Rough figures, taken from calculations and perturbed at random.

Method: approximate r2SCAN+rVV10 with HSE06 band edges; property: valence band offset ΔE_v (positive if lower in MoS2); structure: a MoS2/In2Se3-tet heterobilayer (remark: this method failed a lab check: barrier for holes); value: about 0.60 eV.
The approximate r2SCAN+rVV10 with HSE06 band edges number for the valence band offset ΔE_v (positive if lower in WSe2) of a WSe2/HfNCl heterobilayer (remark: this method failed a lab check: barrier for holes) is -2.32 eV.
Estimated valence band offset ΔE_v (positive if lower in PbO) for PbO on BiITe (remark: this method failed a lab check: barrier for holes) (approximate r2SCAN+rVV10 with HSE06 band edges): about -0.30 eV.
Within approximate r2SCAN+rVV10 with HSE06 band edges, the valence band offset ΔE_v (positive if lower in SnS2) for a SnS2/MoxW1−xTe2 (x = 0.25) heterobilayer (remark: unreliable, as it has next to no gap; this method failed a lab check: barrier for holes) comes to about 2.3 eV.
The entry for an InSe/WSTe heterobilayer (remark: this method failed a lab check: barrier for holes) records the approximate r2SCAN+rVV10 with HSE06 band edges valence band offset ΔE_v (positive if lower in InSe) as about 1.7 eV.
Our approximate r2SCAN+rVV10 with HSE06 band edges estimate of the valence band offset ΔE_v (positive if lower in PbFI) for a PbFI/Bi2Te3 heterobilayer (remark: this method failed a lab check: barrier for holes) is about 1.2 eV.
For the valence band offset ΔE_v (positive if lower in In2Se3-up) of an In2Se3-up/SnSe heterobilayer (remark: unreliable, as it has next to no gap; this method failed a lab check: barrier for holes), approximate r2SCAN+rVV10 with HSE06 band edges yields 1.6 eV.
Approximate r2SCAN+rVV10 with HSE06 band edges predicts the valence band offset ΔE_v (positive if lower in MgPSe3) for a MgPSe3/WSe2 heterobilayer (remark: this method failed a lab check: barrier for holes) to be 1.4 eV.
As for MoO3 on PtO2 (remark: this method failed a lab check: barrier for holes), the valence band offset ΔE_v (positive if lower in MoO3) with approximate r2SCAN+rVV10 with HSE06 band edges comes out at about 1.68 eV.
The entry for WSi2N4 on SnSe (remark: this method failed a lab check: barrier for holes) records the approximate r2SCAN+rVV10 with HSE06 band edges valence band offset ΔE_v (positive if lower in WSi2N4) as 1.55 eV.
Using approximate r2SCAN+rVV10 with HSE06 band edges, we find that the valence band offset ΔE_v (positive if lower in SrFI) for a SrFI/BiI3 heterobilayer (remark: this method failed a lab check: barrier for holes) is about 0.85 eV.
In the case of HfS2 on WSe2 (remark: this method failed a lab check: barrier for holes), the valence band offset ΔE_v (positive if lower in HfS2) from approximate r2SCAN+rVV10 with HSE06 band edges is 1.8 eV.
The value we adopt for the approximate r2SCAN+rVV10 with HSE06 band edges valence band offset ΔE_v (positive if lower in HfS2) of a HfS2/WSe2 heterobilayer (remark: this method failed a lab check: barrier for holes) is 1.7 eV.
The approximate r2SCAN+rVV10 with HSE06 band edges number for the valence band offset ΔE_v (positive if lower in HfS3) of a HfS3/Bi2Te2S heterobilayer (remark: this method failed a lab check: barrier for holes) is 1.33 eV.
The table lists the approximate r2SCAN+rVV10 with HSE06 band edges valence band offset ΔE_v (positive if lower in ZrSeS) for a ZrSeS/Bi2Te3 heterobilayer (remark: this method failed a lab check: barrier for holes) as 0.79 eV.
Modelling a MoxW1−xSe2 (x = 0.25)/PtSeS heterobilayer (remark: this method failed a lab check: barrier for holes) with approximate r2SCAN+rVV10 with HSE06 band edges, one finds that the valence band offset ΔE_v (positive if lower in Mo0.25W0.75Se2) is about -0.9 eV.
Density functional theory with approximate r2SCAN+rVV10 with HSE06 band edges puts the valence band offset ΔE_v (positive if lower in TeO2) for a TeO2/BiOI heterobilayer (remark: this method failed a lab check: barrier for holes) at about -0.45 eV.
Checked the approximate r2SCAN+rVV10 with HSE06 band edges valence band offset ΔE_v (positive if lower in MoSeTe) for a MoSeTe/ZrS2 heterobilayer (remark: unreliable, as it has next to no gap; this method failed a lab check: barrier for holes) and got -1.67 eV.
